# Machine-learning estimates for real and hypothetical materials (not calculations)

GaMgY [P-62m, No. 189]
functional: ML-r²SCAN
remark: without LO-TO splitting
highest phonon wavenumber at q = 0 (without LO–TO splitting): 279 cm-1

Cu2ClAsSe4 [I-42m]
functional: ML-r²SCAN
remark: without LO-TO splitting
highest phonon wavenumber at q = 0 (without LO–TO splitting): 278 cm-1

Tl₂Ca₃Ge₃O₁₂ [Ia-3d, No. 230]
functional: ML-r²SCAN
remark: without LO-TO splitting
highest phonon wavenumber at q = 0 (without LO–TO splitting): 793 cm-1

AlHfCN [P3m1, No. 156]
functional: ML-r²SCAN
remark: without LO-TO splitting
highest phonon wavenumber at q = 0 (without LO–TO splitting): 762 cm-1